Surrogate-model predictions

N on O's site next to Sc on Hf's site in monoclinic HfO2 (P21/c) was studied in ML-HSE06, where its binding energy of the +3 complex equals 1.47 eV.

The P-on-Si substitution as a nearest neighbour of a single Se atom replacing O in alpha-quartz SiO2 (P3221) was studied in ML-estimated HSE06, where its binding energy of the neutral pair equals 0.81 eV.

Within surrogate HSE06, substitutional Be on the W site and one P atom in place of a host S atom on neighbouring sites in tungstenite (WS2) (P63/mmc) is found to have a pair binding energy at total charge -3 of -0.74 eV.

Within ML-estimated HSE06, the nearest-neighbour configuration of substitutional Be on the Ga site and Al on the Ga sublattice in zinc-blende GaP (F-43m) is found to have a neutral-state association energy of 0.01 eV.

Within estimated HSE06, one I atom in place of a host Si atom next to a single S atom replacing Si in Si-I is found to have a binding energy (positive if they attract) (I_Si(+2) + S_Si(+1) → I_Si–S_Si(+3)) of 1.79 eV.

Within ML-estimated HSE06, Si occupying one In site in the first coordination shell of an extra Li atom between lattice sites in In0.5Ga0.5As, with In and Ga in alternate (001) planes (the real alloy is mostly random) is found to have a binding energy (positive if they attract) (Fermi level at mid-gap) of -0.4 eV.

Within ML-predicted HSE06, B occupying one In site directly beside substitutional N on the P site in ZB InP is found to have a binding energy (positive if they attract) (B_In(0) + N_P(0) → B_In–N_P(0)) of -0.3 eV.

A nearest-neighbor pair of substitutional tantalum on the zirconium sublattice and a C_Zr substitution in monoclinic ZrO2 was studied in ML-HSE06, where its binding energy when E_F lies at the conduction band's bottom equals 0.71 eV.

Sc on the B sublattice in the first coordination shell of substitutional Li on the B site in bulk hexagonal BN was studied in surrogate HSE06, where its neutral binding energy equals 1.66 eV.

A nearest-neighbor pair of substitutional S on the N sublattice and F in place of one O atom in sinoite (Si2N2O) was studied in ML-estimated HSE06, where its binding energy for E_F pinned at the conduction band's bottom equals 0.08 eV.

Within estimated HSE06, the nearest-neighbour configuration of interstitial O and a single Ti atom replacing C in zinc-blende SiC is found to have a binding energy at E_F = the valence band's top of 1.32 eV.

Interstitial Be next to interstitial N in germanium was studied in estimated HSE06, where its pair binding energy at total charge +1 equals 2.06 eV.

Y on Ga's site next to interstitial Li in zinc-blende GaAs was studied in ML-estimated HSE06, where its binding energy for Y_Ga(0) + Li_i(+1) → Y_Ga–Li_i(+1) equals 0.1 eV.

Within ML-predicted HSE06, Ni on Ti's site next to Y on Ti's site in anatase TiO2 is found to have an association energy for Ni_Ti(-2) + Y_Ti(-1) → Ni_Ti–Y_Ti(-3) of -0.1 eV.

Within ML-predicted HSE06, the P_Si substitutional defect immediately neighbouring a single Be interstitial in β-Si3N4 is found to have a binding energy (positive if they attract) (P_Si(-2) + Be_i(0) → P_Si–Be_i(-2)) of 2.7 eV.

Within estimated HSE06, the As_Hf substitutional defect next to substitutional In on the Hf site in HfZrO4 (Pc) (an ordered alloy) is found to have an energy gain upon As_Hf(+1) + In_Hf(-1) → As_Hf–In_Hf(0) of 0.37 eV.

Interstitial Li beside Se in place of one O atom in bixbyite In2O3 (Ia-3) was studied in surrogate HSE06, where its binding energy of the neutral pair equals 0.1 eV.

The Si_Al substitutional defect paired with the Fe_Al substitutional defect at nearest-neighbour distance in sapphire (Al2O3) was studied in ML-HSE06, where its charge-conserving binding energy for Fe_Al(-1) + Si_Al(+1) → Fe_Al–Si_Al(0) equals 0.63 eV.

Within ML-HSE06, the Ba_Ga substitutional defect in the first coordination shell of one W atom in place of a host Ga atom in wurtzite GaN is found to have a binding energy of the +1 complex of 1.17 eV.

Within ML-predicted HSE06, interstitial C as a nearest neighbour of Sn substituting for Ge in zinc-blende SiGe (F-43m) (an ordered alloy) is found to have an energy released by the reaction Sn_Ge(0) + C_i(+1) → Sn_Ge–C_i(+1) of 0.28 eV.

A complex of Fe occupying one Ga site and As occupying one O site at nearest-neighbour separation in monoclinic Ga2O3 was studied in ML-HSE06, where its binding energy associated with As_O(-1) + Fe_Ga(0) → As_O–Fe_Ga(-1) equals 0.18 eV.

A single Zr atom replacing Al immediately neighbouring substitutional K on the Al site in wurtzite AlN (P63mc) was studied in ML-predicted HSE06, where its binding energy (positive if they attract) (Fermi level at mid-gap) equals 1.2 eV.

Within ML-predicted HSE06, a nearest-neighbor pair of a copper interstitial and a calcium atom occupying a molybdenum site in bulk 2H-MoS2 is found to have a binding energy (positive if they attract) (Ca_Mo(-1) + Cu_i(+1) → Ca_Mo–Cu_i(0)) of 0.87 eV.

A Si_Zn substitution paired with a Li interstitial in crystalline InGaZnO4, with Ga and Zn ordered in rows was studied in ML-predicted HSE06, where its binding energy (positive if they attract) (Fermi level at the conduction band's bottom) equals -0.64 eV.

Within surrogate HSE06, the F_i-Mn_i pair in cubic GaSb is found to have a charge-conserving binding energy for F_i(-1) + Mn_i(+1) → F_i–Mn_i(0) of 0.55 eV.

Within ML-HSE06, As at a site normally held by C and the Mn_i defect side by side in C (Fd-3m) is found to have a fixed-charge binding energy for As_C(+1) + Mn_i(+1) → As_C–Mn_i(+2) of -0.65 eV.

Within ML-HSE06, the first-neighbour pair formed by the Al-on-Sn substitution and the Y_Sn substitutional defect in cassiterite (SnO2) is found to have a binding energy in the neutral charge state of 0.95 eV.